## CsBSb2Bi2 [C2221], temperature: 300
ML-r2SCAN+rVV10 results
mean lattice thermal conductivity with one isotope of each element at 300 K by the Boltzmann equation in r2SCAN: 0.51 W/(m K)

## VSi3BiS9 [P-6m2], 300 K
ML-r2SCAN+rVV10 results
isotopically pure lattice thermal conductivity: 5.0 W/(m K)

## Zr2Ru3Bi2 [R3m], at 300 K
ML-r2SCAN results
isotopically pure lattice thermal conductivity: 7.8 W/(m K)

## K5AuP2 [Pna21], 300 K
ML-r2SCAN results
isotopically pure lattice thermal conductivity: 0.61 W/(m K)

## chalcopyrite MgSnSb2, temperature: 300
ML-r2SCAN results
mean lattice thermal conductivity with one isotope of each element at 300 K by the Boltzmann equation in r2SCAN: 8.4 W/(m K)

## SrLa2C6 [P21/c], temperature: 300
ML-r2SCAN results
mean lattice thermal conductivity with one isotope of each element at 300 K by the Boltzmann equation in r2SCAN: 2.91 W/(m K)

## Cu2HgI4 [I-42m]
ML-r2SCAN+rVV10 results
mean lattice thermal conductivity with one isotope of each element at 300 K by the Boltzmann equation in r2SCAN: 0.78 W/(m K)

## InGa3S5 [R32], 300 K
ML-r2SCAN+rVV10 results
isotopically pure lattice thermal conductivity: 1.27 W/(m K)

## Ca2C [Fm-3m], temperature: 300
ML-r2SCAN results
mean lattice thermal conductivity with one isotope of each element at 300 K by the Boltzmann equation in r2SCAN: 12.5 W/(m K)

## CaZnTeS [P3m1]
ML-r2SCAN results
mean lattice thermal conductivity with one isotope of each element at 300 K by the Boltzmann equation in r2SCAN: 2.49 W/(m K)

## Zn2SF2 [I4/mmm], at 300 K
ML-r2SCAN results
isotopically pure lattice thermal conductivity: 4.1 W/(m K)

## Rb2Zr(BO3)2 [R-3m]
ML-r2SCAN results
mean lattice thermal conductivity with one isotope of each element at 300 K by the Boltzmann equation in r2SCAN: 2.83 W/(m K)

## LaNaTe2 [P2/m], 300 K
ML-r2SCAN+rVV10 results
isotopically pure lattice thermal conductivity: 1.96 W/(m K)

## Al2SeTe2 [C2/m], at 300 K
ML-r2SCAN+rVV10 results
isotopically pure lattice thermal conductivity: 2.96 W/(m K)

## SbP3O6 [P213], temperature: 300
ML-r2SCAN results
mean lattice thermal conductivity with one isotope of each element at 300 K by the Boltzmann equation in r2SCAN: 0.54 W/(m K)

## RbNdZnTe3 [Cmcm], 300 K
ML-r2SCAN+rVV10 results
isotopically pure lattice thermal conductivity: 0.88 W/(m K)

## Fe3Ga5O12 [Ia-3d]
ML-r2SCAN results
mean lattice thermal conductivity with one isotope of each element at 300 K by the Boltzmann equation in r2SCAN: 3.5 W/(m K)

## PdCrSbO6 [P42nm], at 300 K
ML-r2SCAN+U results
isotopically pure lattice thermal conductivity: 31.1 W/(m K)

## MgCoZrO4 [Pnma], 300 K
ML-r2SCAN+U results
isotopically pure lattice thermal conductivity: 5.2 W/(m K)

## CsRbY2Hg2Te6 [Cmcm]
ML-r2SCAN+rVV10 results
mean lattice thermal conductivity with one isotope of each element at 300 K by the Boltzmann equation in r2SCAN: 0.57 W/(m K)

## BaSrFe4O8 [P-31m], 300 K
ML-r2SCAN results
isotopically pure lattice thermal conductivity: 1.57 W/(m K)

## Cd3In12As4P8O3 [P21/c], temperature: 300
ML-r2SCAN+rVV10 results
mean lattice thermal conductivity with one isotope of each element at 300 K by the Boltzmann equation in r2SCAN: 4.7 W/(m K)

## ZnFeGe2O6 [C2/c], 300 K
ML-r2SCAN+U results
isotopically pure lattice thermal conductivity: 6.4 W/(m K)

## LaCrTeO6 [P-31c], at 300 K
ML-r2SCAN+U results
isotopically pure lattice thermal conductivity: 7.7 W/(m K)